Within ML-r²SCAN+rVV10, CH<sub>6</sub>F<sub>6</sub>N<sub>3</sub>S (space group R-3m) is found to have a bulk modulus of 17.6 GPa. UMn6Ge6 (space group Immm) was studied in ML-r2SCAN, where its bulk modulus equals 100 GPa. Within ML-r2SCAN, Ca6Cu22Au (space group Immm) is found to have a bulk modulus of 90 GPa. TlTaF6 (space group R-3) was studied in ML-r2SCAN, where its bulk modulus equals 16.0 GPa. Within ML-r2SCAN, Li<sub>2</sub>ZnIn (space group F-43m) is found to have a bulk modulus of 44.5 GPa. RbTcO<sub>4</sub> (space group I4<sub>1</sub>/a) was studied in ML-r2SCAN, where its bulk modulus equals 21.0 GPa. Within ML-r²SCAN+rVV10, Li3GdBr6 (space group C2) is found to have a bulk modulus of 20.3 GPa. ZrTa<sub>4</sub>Nb<sub>5</sub> (space group P4/mmm) was studied in ML-r2SCAN, where its bulk modulus equals 166 GPa. Within ML-r²SCAN+rVV10, C<sub>13</sub>H<sub>15</sub>FN<sub>2</sub>O<sub>3</sub> (space group R3) is found to have a bulk modulus of 12.4 GPa. Within ML-r2SCAN, Ba<sub>2</sub>Ga<sub>14</sub>Pt<sub>8</sub>Co<sub>21</sub> (space group R3m) is found to have a bulk modulus of 128 GPa. Within ML-r2SCAN, Na<sub>2</sub>SrThTe<sub>4</sub> (space group P2/m) is found to have a bulk modulus of 27.1 GPa. EuPt2Ge2 (space group I4/mmm) was studied in ML-r2SCAN, where its bulk modulus equals 113 GPa. Within ML-r2SCAN, BiThIr<sub>4</sub>Si<sub>4</sub> (space group P4/mmm) is found to have a bulk modulus of 157 GPa. MgNi<sub>4</sub>In (space group F-43m) was studied in ML-r2SCAN, where its bulk modulus equals 148 GPa. Within ML-r²SCAN+rVV10, UORe (space group P4/nmm) is found to have a bulk modulus of 185 GPa. Within ML-r2SCAN, AgSn<sub>2</sub>GeAs<sub>4</sub> (space group I-42m) is found to have a bulk modulus of 56 GPa. Within ML-r2SCAN, BaSr<sub>6</sub>Pt<sub>5</sub>Au<sub>6</sub> (space group I4<sub>1</sub>/amd) is found to have a bulk modulus of 64 GPa. Within ML-r2SCAN, NaAl<sub>3</sub>Ag<sub>2</sub>F<sub>12</sub> (space group Fmm2) is found to have a bulk modulus of 72 GPa. Within ML-r2SCAN, LaY<sub>2</sub>S<sub>4</sub> (space group Cmcm) is found to have a bulk modulus of 78 GPa. Tc<sub>9</sub>Ir (space group Amm2) was studied in ML-r2SCAN, where its bulk modulus equals 324 GPa. Within ML-r²SCAN+rVV10, Rb<sub>4</sub>Hf<sub>2</sub>(O<sub>2</sub>)F<sub>10</sub> (space group C2/m) is found to have a bulk modulus of 41.3 GPa. Within ML-r2SCAN, ordered Al<sub>0.75</sub>In<sub>0.25</sub>Tc<sub>2</sub> (space group Pnma) is found to have a bulk modulus of 234 GPa. Within ML-r2SCAN, Nd<sub>6</sub>Mg<sub>23</sub>C (space group Fm-3m) is found to have a bulk modulus of 42.3 GPa. La<sub>2</sub>Sb<sub>2</sub>Ag (space group Immm) was studied in ML-r2SCAN, where its bulk modulus equals 61 GPa. C<sub>2</sub>MnHf (space group Fm-3m) was studied in ML-r2SCAN, where its bulk modulus equals 245 GPa. Y<sub>3</sub>Nb<sub>4</sub>Cu<sub>2</sub>Ge<sub>3</sub>Au<sub>3</sub> (space group I4/mmm) was studied in ML-r2SCAN, where its bulk modulus equals 129 GPa. YAl<sub>2</sub>In (space group P6<sub>3</sub>/mmc) was studied in ML-r2SCAN, where its bulk modulus equals 73 GPa. Lu<sub>5</sub>Si<sub>9</sub>N<sub>17</sub> (space group Pmm2) was studied in ML-r2SCAN, where its bulk modulus equals 179 GPa. MnAlF6 (space group P-1) was studied in ML-r²SCAN+U, where its bulk modulus equals 36.0 GPa. Within ML-r2SCAN, KAm2NbO6 (space group C2/m) is found to have a bulk modulus of 92 GPa. Within ML-r2SCAN, YbPd<sub>2</sub>Si<sub>2</sub> (space group I4/mmm) is found to have a bulk modulus of 126 GPa. Within ML-r2SCAN, K2Bi2Mo3WO16 (space group P-3m1) is found to have a bulk modulus of 34.6 GPa.